# Learned estimates of DFT results (not simulated directly)

silver selenogallate (I$\bar{4}$2d), Ag/Ga site exchange, charge: 0 / ML-r²SCAN / formation energy of a pair of neighbouring anti-site defects: 1.5 eV
HfAlC (P2/m), Al/Hf site exchange, charge: 0 / ML-r2SCAN+rVV10 / formation energy of a pair of neighbouring anti-site defects: 2.9 eV